Output of a DFT surrogate for materials that may not exist (not calculations)

| compound | symmetry | functional | shear modulus G [GPa] |
|---|---|---|---|
| cubic Pt2Zr5Hf2YN5 | Fd-3m, No. 227 | ML-DFT (r2SCAN) | 118 |
| monoclinic Rh2LaNaO6 | C2/m, No. 12 | ML-DFT (r2SCAN) | 46 |
| rhombohedral VNb4Ta4 | R3c, No. 161 | ML-DFT (PBEsol) | 44 |
| monoclinic GaPHBr | C2/c, No. 15 | ML-r2SCAN+rVV10 | 11 |
| hexagonal MoInN2 | P6_3/mmc, No. 194 | ML-DFT (PBEsol) | 88 |
| rhombohedral Al8Co4Nb | R-3, No. 148 | ML-DFT (r2SCAN) | 92 |
| monoclinic Lu5Ca3Ra4O15 | Pm, No. 6 | ML-DFT (r2SCAN) | 63 |
| rhombohedral BaNa4Se3 | R-3m, No. 166 | ML-r2SCAN+rVV10 | 18 |